These calculated values have been blurred a little, so none is exact.

The approximate r²SCAN+rVV10 with HSE06 band edges functional places the conduction-band offset (SnSb2Te4 minus InSe) for a SnSb2Te4/InSe van der Waals heterostructure at about -0.48 eV.
In this work, the conduction-band offset (Sb2Te2Se minus MoS2) for Sb2Te2Se on MoS2 at the approximate r²SCAN+rVV10 with HSE06 band edges level is about -0.09 eV.
As for GeH on SiH, the conduction-band offset (GeH minus SiH) with approximate r²SCAN+rVV10 with HSE06 band edges comes out at -0.75 eV.
For a system consisting of a ZrSe2/PtSTe van der Waals heterostructure (remark: unreliable, as it has next to no gap), the approximate r²SCAN+rVV10 with HSE06 band edges conduction-band offset (ZrSe2 minus PtSTe) is about -1.03 eV.
Property: conduction-band offset (PbI2 minus MoTe2); system: a PbI2/MoTe2 van der Waals heterostructure; approximate r²SCAN+rVV10 with HSE06 band edges value: -0.53 eV.
The approximate r²SCAN+rVV10 with HSE06 band edges functional places the conduction-band offset (MoSe2 minus Bi2Te3) for a MoSe2/Bi2Te3 van der Waals heterostructure at 1.2 eV.
Approximate r²SCAN+rVV10 with HSE06 band edges | a PbO/LaOCl van der Waals heterostructure | conduction-band offset (PbO minus LaOCl) | about -0.09 eV
The entry for an InSe/WS2 van der Waals heterostructure records the approximate r²SCAN+rVV10 with HSE06 band edges conduction-band offset (InSe minus WS2) as about 0.0 eV.
The short answer is that the approximate r²SCAN+rVV10 with HSE06 band edges conduction-band offset (MoSeTe minus CdI2) for MoSeTe on CdI2 is about -0.01 eV.
We report the approximate r²SCAN+rVV10 with HSE06 band edges conduction-band offset (CdCl2 minus PbI2) for CdCl2 on PbI2 as about 0.5 eV.
If you need the conduction-band offset (AlOCl minus SnO) for an AlOCl/SnO van der Waals heterostructure, approximate r²SCAN+rVV10 with HSE06 band edges gives about 0.19 eV.
Estimated conduction-band offset (ZrS3 minus WS2) for a ZrS3/WS2 van der Waals heterostructure (approximate r²SCAN+rVV10 with HSE06 band edges): -0.50 eV.
Property: conduction-band offset (Mo0.25W0.75S2 minus MoSeS); system: a Mo0.25W0.75S2/MoSeS van der Waals heterostructure; approximate r²SCAN+rVV10 with HSE06 band edges value: about 0.32 eV.
For the conduction-band offset (MoSi2N4 minus HfNCl) of MoSi2N4 on HfNCl, approximate r²SCAN+rVV10 with HSE06 band edges yields 0.98 eV.
Result for PbBi2Te4 on GaTe, approximate r²SCAN+rVV10 with HSE06 band edges level, conduction-band offset (PbBi2Te4 minus GaTe): -1.81 eV.
This section concerns an YOI/MoTe2 van der Waals heterostructure, whose conduction-band offset (YOI minus MoTe2) in approximate r²SCAN+rVV10 with HSE06 band edges is about 1.29 eV.
Approximate r²SCAN+rVV10 with HSE06 band edges | a PbI2/HfNI van der Waals heterostructure | conduction-band offset (PbI2 minus HfNI) | -0.5 eV
